ML-r2SCAN with hybrid band edges predicts that 1L-WSe₂ covered by a-Lu₀.₈Hf₀.₂O₁.₆ (remark: a learned potential made the glass; this method failed a lab check) has an electron tunneling barrier of 2.34 eV.
ML-r2SCAN with hybrid band edges gives amorphous Nb2Zr2O9 on GaAs (remark: a learned potential made the glass; this method failed a lab check) an electron tunneling barrier of 0.87 eV.
ML-r2SCAN with hybrid band edges predicts that Si covered by a-Ca₀.₇Si₀.₃O₁.₃ (remark: a learned potential made the glass; this method failed a lab check) has an electron tunneling barrier of 1.77 eV.
ML-r2SCAN with hybrid band edges gives 1L-WSe₂ covered by a-YO₁.₂₉N₀.₁₄ (remark: a learned potential made the glass; this method failed a lab check) an electron tunneling barrier of 2.61 eV.
ML-r2SCAN with hybrid band edges gives GaAs covered by a-B₀.₆Nb₀.₄O₁.₉ (remark: a learned potential made the glass; this method failed a lab check) an electron tunneling barrier of 1.01 eV.
ML-r2SCAN with hybrid band edges predicts that GaSb covered by a-Ti₂Y₂O₇ (remark: a learned potential made the glass; this method failed a lab check) has an electron tunneling barrier of 1.48 eV.
ML-r2SCAN with hybrid band edges gives amorphous Y0.8Ta0.2O1.7 on SiGe3 (remark: a learned potential made the glass; this method failed a lab check) an electron tunneling barrier of 2.20 eV.
ML-r2SCAN with hybrid band edges predicts that amorphous Lu1O0.91N0.39 on Ge (remark: a learned potential made the glass; this method failed a lab check) has an electron tunneling barrier of 1.91 eV.
ML-r2SCAN with hybrid band edges gives amorphous Hf0.9Ti0.1O2 on GaN (remark: a learned potential made the glass; this method failed a lab check) an electron tunneling barrier of 1.55 eV.
ML-r2SCAN with hybrid band edges predicts that GaN covered by a-La₂Si₂O₇ (remark: a learned potential made the glass; this method failed a lab check) has an electron tunneling barrier of 2.79 eV.
ML-r2SCAN with hybrid band edges predicts that GaN covered by a-Y₀.₆Ge₀.₄O₁.₇ (remark: a learned potential made the glass; this method failed a lab check) has an electron tunneling barrier of 1.40 eV.
ML-r2SCAN with hybrid band edges predicts that amorphous Ti0.9Y0.1O1.95 on monolayer WSe2 (remark: a learned potential made the glass; this method failed a lab check) has an electron tunneling barrier of -0.20 eV.